ML estimates

Calculations on a ZrIr3 contact on CdS(000-1) with ML-r2SCAN with HSE06 band edges (remark: this method failed a lab check) yield an electron barrier of 0.42 eV. Calculations on CaBi2SnO6 (calcium bismuth tin oxide) (R3) (300 K) with ML-DFT (r2SCAN) yield an isotopically pure lattice thermal conductivity of 2.21 W/(m K). With ML-r2SCAN+rVV10, we obtain for a-GeSbSe (atomic ratio Ge:Sb:Se = 19:26:55) (remark: a learned potential made the glass) a Young's modulus of 20.9 GPa. With ML-r2SCAN with HSE06 band edges, we obtain for the Hf_Ta defect in YTaO4 (yttrium tantalum oxide) (C2/c) (remark: further charges may be stable) a transition level above valence band (0/-1) of 0.94 eV. With ML-DFT (r2SCAN), we obtain for the neutral V_O defect in Sr12PdSn5O24 (strontium palladium tin oxide) (P-1) (O-rich regime) a defect formation energy of 2.70 eV. With ML-r2SCAN+rVV10, we obtain for the neutral V_Te defect in Sc2PbTe (scandium lead telluride) (I41/amd) (Te-rich regime) a defect formation energy of 4.27 eV. With ML-DFT (r2SCAN), we obtain for In3N5S2Ta2(001) (I4/mmm) (from the bulk band edges) an ionization potential of 5.87 eV. With ML-DFT (r2SCAN), we obtain for the Sr-Mg-Zn-Bi compound Sr2Mg5Zn2Bi (P4/mbm) an energy of formation of -0.22 eV per atom. Calculations on ML MoS2 on a PdBi2 electrode with ML-r2SCAN+rVV10 with HSE06 band edges (remark: this method failed a lab check) yield an electron barrier of 0.24 eV. With ML-DFT (r2SCAN), we obtain for the Lu-Zn-Bi compound Lu14ZnBi (Amm2) a plasma frequency of 1.69 eV. With an ML model of a learned potential, we obtain for a-Al–Si–Ti–O (25.1 at.% Al, 10.1 at.% Si, 2.3 at.% Ti and 62.5 at.% O) a density of 2.72 g/cm³. Calculations on the neutral V_O defect in Hf2N2O (Cc) (O-rich regime) with ML-hybrid DFT (HSE06) yield a defect formation energy of 6.20 eV.